A fitted model's guesses for known or invented materials.

We ran ML-r²SCAN on Ca4Zn2Ir6Pt5 (Pmmm) and found that its G is 68 GPa.